{"compound": "monoclinic GeN2I2", "space_group": "C2/m", "method": "ML-r²SCAN+rVV10", "electron effective mass m* [m_e]": 0.49}
{"compound": "triclinic Ac3Pb2I3Br10", "space_group": "P1", "method": "ML-r²SCAN+rVV10", "electron effective mass m* [m_e]": 1.40}
{"compound": "monoclinic NaSb(PO4)2", "space_group": "Pc", "method": "ML-DFT (r2SCAN)", "electron effective mass m* [m_e]": 0.84}
{"compound": "monoclinic Na2Ag2CaCl6", "space_group": "C2/m", "method": "ML-r²SCAN+rVV10", "electron effective mass m* [m_e]": 0.46}
{"compound": "triclinic MgGa2Ge2Te2S4", "space_group": "P1", "method": "ML-r²SCAN+rVV10", "electron effective mass m* [m_e]": 0.49}
{"compound": "AgCaLuS3", "space_group": "C2/m", "method": "ML-DFT (r2SCAN)", "electron effective mass m* [m_e]": 0.41}
{"compound": "monoclinic CaScBiSe4", "space_group": "P2/m", "method": "ML-r²SCAN+rVV10", "electron effective mass m* [m_e]": 0.62}
{"compound": "cubic Au3Ge2Si3P6", "space_group": "I-43m", "method": "ML-DFT (r2SCAN)", "electron effective mass m* [m_e]": 0.268}
{"compound": "monoclinic Pa2S5", "space_group": "C2/c", "method": "ML-DFT (r2SCAN)", "electron effective mass m* [m_e]": 5.9}
{"compound": "orthorhombic Mg5Ga2As6", "space_group": "Pbam", "method": "ML-DFT (r2SCAN)", "electron effective mass m* [m_e]": 0.223}
{"compound": "triclinic CaBi6O4(PO4)4", "space_group": "P-1", "method": "ML-r²SCAN+rVV10", "electron effective mass m* [m_e]": 1.60}
{"compound": "orthorhombic CeNiS3", "space_group": "Pnma", "method": "ML-DFT (r2SCAN)", "electron effective mass m* [m_e]": 6.0}
{"compound": "triclinic Mg7Ag14Sn8SeS28", "space_group": "P-1", "method": "ML-r²SCAN+rVV10", "electron effective mass m* [m_e]": 0.238}
{"compound": "RbClO4", "space_group": "F-43m", "method": "ML-DFT (r2SCAN)", "electron effective mass m* [m_e]": 0.62}
{"compound": "triclinic C11H12N2OS", "space_group": "P-1", "method": "ML-r²SCAN+rVV10", "electron effective mass m* [m_e]": 5.3}
{"compound": "triclinic CdC2O2N2H6I2", "space_group": "P-1", "method": "ML-r²SCAN+rVV10", "electron effective mass m* [m_e]": 1.75}
{"compound": "triclinic C11H9Au5S", "space_group": "P-1", "method": "ML-r²SCAN+rVV10", "electron effective mass m* [m_e]": 0.65}
{"compound": "triclinic C8H10Br2OS", "space_group": "P-1", "method": "ML-r²SCAN+rVV10", "electron effective mass m* [m_e]": 4.3}
{"compound": "Yb2Te4O11", "space_group": "C2/c", "method": "ML-DFT (r2SCAN)", "electron effective mass m* [m_e]": 46}
{"compound": "tetragonal Tl4PoO5", "space_group": "I4", "method": "ML-DFT (r2SCAN)", "electron effective mass m* [m_e]": 0.52}
{"compound": "NaPaSe2S", "space_group": "I-4m2", "method": "ML-r²SCAN+rVV10", "electron effective mass m* [m_e]": 7.4}
{"compound": "tetragonal Li2MgGeTe4", "space_group": "I-4", "method": "ML-r²SCAN+rVV10", "electron effective mass m* [m_e]": 0.70}
{"compound": "tetragonal K2ZnF4", "space_group": "I41/amd", "method": "ML-DFT (r2SCAN)", "electron effective mass m* [m_e]": 0.58}
{"compound": "monoclinic ZnCoF4", "space_group": "C2/c", "method": "ML-r²SCAN+U", "electron effective mass m* [m_e]": 0.51}